ML estimates for possibly hypothetical materials.

ML-r²SCAN+rVV10 gives Mn3GeTe2I4 (space group R-3m) an energy of formation of -0.6 eV/atom.
ML-r²SCAN+U gives KGeIO6 (space group P312) a mean electron mass of 0.6 m_e.
ML-PBEsol predicts that CaZn (space group P63/mmc) has a bulk modulus of 31 GPa.
ML-r2SCAN gives CdSb7O9 (space group P4/mmm) a bulk modulus of 46 GPa.
ML-r2SCAN predicts that CoNi3Se (space group P21) has an energy of formation of 0.0 eV/atom.
ML-r²SCAN+rVV10 predicts that In(101) on La2O3(0001) (A-type sesquioxide structure) (remark: this method failed a lab check) has a work of separation of 0.6 J/m².
ML-r2SCAN predicts that lithium hydrogen sulfide (LiSH) (space group P21/m) (remark: without LO-TO splitting) has a top optical phonon of 2611 cm-1.
ML-r²SCAN+U predicts that MoNb2O7 (space group Cm) has an energy of formation of -2.6 eV/atom.
ML-r2SCAN gives amorphous SiO2/HfO2 with a mixed-oxide dipole layer (50% Be, 50% In, 3.6×10¹⁴ cations/cm²) (remark: a learned potential made the glass; this method failed a lab check; the HfO2 is largely crystalline) a threshold shift of -0.04 V.
ML-r²SCAN+rVV10 predicts that TaHPo2 (space group R3m) has a predicted band gap of 1.1 eV.
ML-r²SCAN+rVV10 with HSE06 band edges gives monolayer PtS2 on a Ga(010) electrode (remark: this method failed a lab check) an electron barrier of 1.0 eV.
ML-HSE06+SOC predicts that the In0.1875Ga0.8125As0.5625P0.4375/AlAsP (P fraction 0.8125) heterojunction (substrate: GaAs(001)) (remark: this method failed a lab check) has a hole barrier from the first layer into the second of 0.7 eV.